To the reader: each result here is what a machine-learned model estimates the named functional would give, not a calculation or measurement. Some random noise has been added.

The predicted relaxed work of separation (cost per unit area of detaching the film, with the impurity on the more favourable face) for an overlayer of Ni(001) on LiF(110) (rock salt structure) with N at 10.5 atoms per nm² at the buried interface (remark: this method failed a lab check: a work of adhesion's change between two substrates), using estimated r2SCAN+rVV10, is about 0.8 J/m2.
The estimated r2SCAN+rVV10 number for the work of separation (relaxed separated slabs minus the joined interface, per unit area, with the impurity on its preferred side) of RuAl(110) deposited over 7.4 atoms/nm² of Al on orthorhombic perovskite-type SrHfO3(001) (remark: this method failed a lab check: a work of adhesion's change between two substrates) is 2.03 J/m2.
Result for Nb at an interstitial site at an interface site in the PtSn4 (relaxed from COD 1522862)/Si(110) stack (remark: an idealized interface), estimated r2SCAN level, segregation energy (energy change on moving the dopant from inside the semiconductor to its most stable interface site): about -1.20 eV.
Entry for S at a site normally held by Si in the interfacial region of Ca/Si(110) (remark: an idealized interface): estimated r2SCAN bulk-to-interface transfer energy (dopant energy at the best interface site minus that in the semiconductor) = -2.4 eV.
Checked the estimated HSE06 neutral complex binding energy for the 1NN complex of the Ge vacancy with substitutional Sc on the Ge site in SiGe (F-43m) and got 3.2 eV.
